A fitted model's guesses for known or invented materials

Crystal; Space group; System; Theory; Remark; Result
trigonal BaMg2P2(10-11) covered by tetragonal Ba2TiSi2O8(100); -; -; ML-r2SCAN+rVV10; this method failed a lab check; work of separation 0.77 J/m²
Zn2ScAlS5; P3m1; V_S^{×} center, μ_S at the S-rich limit; ML-r²SCAN; -; formation energy 2.88 eV
Sc2AgAuO2 (01-14); P-3m1; -; ML-RPBE; -; adsorption energy of O by RPBE 0.16 eV
TlCoScF6; C2/m; -; ML-r2SCAN+U and HSE06; -; static dielectric constant 10.3
NaErS2; R-3m; N_S center; ML-HSE06; "further charges may be stable; 4f levels left out"; transition level above valence band (0/-1) 0.71 eV
monolayer MoSi2N4 on Zn(10-10); -; -; ML-r2SCAN+rVV10 with HSE06 band edges; this method failed a lab check; electron barrier 0.55 eV
Au(111) on a rock salt-structured SrO(110) substrate; -; -; ML-r2SCAN+rVV10 with HSE06 band edges; -; electron barrier 2.49 eV
Fr4InS4; P42/nmc; -; ML-r2SCAN+rVV10; -; hole mass 4.5 m_e
WN/CdSe(000-1); -; -; ML-r²SCAN; -; interface energy -0.77 J/m²
a-Sn–In–Ge–O (17.5 at.% Sn, 9.4 at.% In, 8 at.% Ge and 65.1 at.% O); -; -; ML-r2SCAN+rVV10; a learned potential made the glass; Young's modulus 110 GPa
TiZn15 (10-10); P-6m2; -; ML-r²SCAN; -; work function 4.32 eV
a-PTeS (atomic ratio P:Te:S = 12:21:67); -; -; ML-r2SCAN with HSE06's shift; "a learned potential made the glass; this method failed a lab check"; estimated Tauc gap 1.30 eV